The standard ML-estimated band gap of Ba2NbAlO6 is 3.97 eV.
Key facts about Zn0.96Ga0.04CO3
• ML-estimated bulk modulus: 121 GPa
VCo's ML-estimated bulk modulus B is 212 GPa.
The ML-estimated volume per atom V₀ of Li5LuSe2O8, for what it's worth, is 12.72 Å³.
The ML-estimated volume per atom of CsNa2AuO2 is roughly 21.1 Å^3.
ErO2As2: ML-estimated κ_L = 3.92 W/mK
Properties of Rb2PtBr6 [Fm-3m]
ML-estimated ΔH_f: -1.2 eV atom⁻¹
Furthermore, Na3AlN2 exhibits an ML-estimated band gap E_g of 2.5 electron-volts.
- FeAg6Sb3Se3O17: ML-estimated band gap ~ 2.29 eV
Key facts about Cs2Ba3(V2O7)2
• ML-estimated high-frequency relative permittivity: 2.93
Meanwhile, the ML-estimated energy of formation of Cs2KLaCl6 is -2.38 eV per atom.
The ML-estimated band gap of Cs2SnI5.23Cl0.77 at room temperature is 1.21 eV.
As a reference point, RbAsNiS4 [P2_12_12_1] has an ML-estimated bandgap of 2.05 eV.
The ML-estimated highest phonon frequency of CdTiS3 (room temperature) is 394 cm-1.
yeah GdAlS3 has an ML-estimated band gap E_g of 3.04 eV
Mg6O5 possesses an ML-estimated elastic constant C44 of 132 GPa.